Estimates, from a fitted model

Columns: ML-estimated enthalpy of formation [eV atom⁻¹]; ML-estimated thermal conductivity [W/mK]
Ir3Y7: -0.66 1.47
LaVRuO6: -2.5 2.80
Mo3SnO8: -2.0 8.3
MnSnO4: -1.9 14.8
MnNd2P3 [Immm]: -1.3 2.23
Pd2Co: -0.04 83
chromium diarsenide: -0.22 6.4
NbAu4: -0.06 35.9